Machine-learning estimates, not calculations

Formula & Functional & Remark & Work of separation [J/m²] \\
\hline
film of W₂C(010) (Pbcn) on MgB₂(0001) (P6/mmm) & ML-estimated r2SCAN+rVV10 & - & 5.31 \\
C2/m Ni3Sn4(001) on P6/mmm VB2(10-12) & ML-estimated r2SCAN+rVV10 & - & 3.26 \\
film of RbLaO₂(10-14) (R-3m) on MgSc₂S₄(100) (Fd-3m) & ML-estimated r2SCAN+rVV10 & - & 1.09 \\
film of SnF₃(100) (Fm-3m) on MgSiAs₂(101) (I-42d) & ML-estimated r2SCAN+rVV10 & - & 0.85 \\
Fm-3m Co(111) on Pm-3n W(111) & ML-estimated r2SCAN+rVV10 & - & 4.96 \\
P2/c InNbO4(010) on Cmcm MgTi2O5(110) & ML-estimated r2SCAN+rVV10 & - & 1.48 \\
film of NbAs(001) (I4₁md) on LaMg₂(100) (Fd-3m) & ML-estimated r2SCAN+rVV10 & - & 2.87 \\
film of Tc(10-10) (P6₃/mmc) on CaCO₃(10-14) (R-3c) & ML-estimated r2SCAN+rVV10 & this method failed a lab check: work of separation & 0.92 \\